Approximate values: calculated results with some random noise added.

If approximate r2SCAN meta-GGA is used for B in place of Al or Ga at the interface of Al0.25Ga0.75N on GaN(0001) (2.85×10¹⁴ per cm²), the resulting interfacial segregation energy relative to bulk GaN is about -0.1 eV.
The approximate HSE06 hybrid DFT functional places the interface segregation energy E<sub>seg</sub> with respect to bulk Si for N in place of Ge or Si at the interface of Si0.5Ge0.5 on Si(001) (1.69×10¹⁴ per cm²) (remark: another sort of site lies lower; the alloy is an ordered stand-in) at about -0.25 eV.
Based on approximate r2SCAN meta-GGA, the interfacial segregation energy relative to bulk Si<sub>0.5</sub>Ge<sub>0.5</sub> for Li (interstitial) at the boundary between the Si<sub>0.5</sub>Ge<sub>0.5</sub> layer and the underlying Ge(001) (sheet concentration of 1.55×10¹⁴ atoms/cm²) (remark: the alloy is an ordered stand-in) is estimated at about 0.11 eV.
The approximate r2SCAN meta-GGA value of the interfacial segregation energy relative to bulk AlN for Be replacing Al or Ga at the interface of AlN grown on GaN(0001) (sheet concentration of 2.85×10¹⁴ atoms/cm²) is -0.43 eV.
Within the approximate r2SCAN meta-GGA approximation, the interfacial segregation energy relative to bulk GaAs for Al replacing Ga or In at the interface of In<sub>0.25</sub>Ga<sub>0.75</sub>As grown on GaAs(001) (sheet concentration of 1.56×10¹⁴ atoms/cm²) takes the value -0.07 eV.
For Fe in place of Al, Ga or In at the interface of In0.5Al0.5P on In0.5Ga0.5P(001) (1.55×10¹⁴ per cm²), approximate HSE06 hybrid DFT gives the interfacial segregation energy relative to bulk In<sub>0.5</sub>Al<sub>0.5</sub>P as -0.08 eV.
In the case of interstitial lithium at the interface of silicon grown on (001)-oriented Si<sub>0.75</sub>Ge<sub>0.25</sub> (sheet concentration of 1.66×10¹⁴ atoms/cm²) (remark: the alloy is an ordered stand-in), the interfacial segregation energy relative to bulk Si<sub>0.75</sub>Ge<sub>0.25</sub> from approximate r2SCAN meta-GGA is about 0.0 eV.
For the interface segregation energy E<sub>seg</sub> with respect to bulk Si for interstitial lithium at the interface of silicon grown on (001)-oriented Si<sub>0.75</sub>Ge<sub>0.25</sub> (sheet concentration of 1.66×10¹⁴ atoms/cm²) (remark: the alloy is an ordered stand-in), the approximate HSE06 hybrid DFT value is -0.08 eV.
